Estimates, from a fitted model

Columns: ML-estimated band gap energy [eV]; ML-estimated ΔH_f [eV atom⁻¹]
La8As2S15 | 2.39 -2.02
AgY0.5In4.5S8 | 1.78 -0.81
Rb4EuMo2Cl15 | 1.85 -1.80
Sr2Zr2NiO7 | 3.71 -3.21
GdCrNi6P6O24 | 3.69 -2.28
BeSiSb2 | 1.17 -0.01
KYTe3O8 | 3.67 -1.87
Cu2Sn0.29Si0.71S3 | 1.84 -0.53
SrAlPO | 2.71 -2.15
Ti1.8V1.2O5 | 0.32 -3.01
Ba2Cu2S5Zr (C2/m, #12) | 1.39 -1.66
NaSmS1.2O0.8 | 3.77 -2.50
Mg0.09Ga1.91O3 | 5.08 -2.29
CsPbI2.51Br0.49 | 1.93 -1.14
Bi2Zr0.14Si0.86Se5 | 0.94 -0.44
ZnFe0.5B1.5O4 | 2.81 -2.27
Bi0.04As0.96Ga | 1.13 -0.39
Ba2MnB5.52Fe0.48O12 | 3.00 -2.77
Fe0.2Ba1.8MnAg1.86Se2O2 | 1.25 -1.63
LiBrO3 | 5.66 -0.74
GdBi(SbO4)2 | 3.26 -2.08
LiBr0.96I0.04 | 7.05 -1.80
Cr3CdI11 | 1.23 -0.57
BN0.9758Se0.0242 | 5.49 -1.32
As0.02P1.98Se3 | 2.35 -0.13
Si0.97Ge0.03 | 1.08 -0.06
K2Sn(AuO2)2 | 2.70 -1.21
Fe3P2Pb2O12 | 2.36 -1.98
CsTbS4 | 2.48 -1.49
K2Mo2W2O13 | 3.10 -2.15
Sr2V2.1P0.9Se5O18 | 2.62 -1.85
Al2CaTe4 | 2.08 -0.95